Estimates, from a fitted model

For each compound: ML-estimated Debye temperature [K]; ML-estimated formation enthalpy [eV/atom]; ML-estimated melting point [kelvin]; ML-estimated thermal conductivity [W/(m K)]; ML-estimated Young modulus [GPa]
Co6Ni6C: 425 0.00 1374 30.6 210
Pm-3m LaGa3: 276 -0.59 1392 27.7 98
lanthanum copper tungsten oxide (LaCu3W4O12): 412 -2.0 1670 2.21 197
Pb4 Si1: 113 0.11 532 10.5 31.4
Os0.0696V0.8004CoSb: 360 -0.25 1423 4.65 167
intermetallic Au3Rh: 186 0.08 1329 55 104
intermetallic LaSnAg: 246 -0.64 1489 2.07 88
TaSe1.3Te0.7: 167 -0.74 1510 5.0 62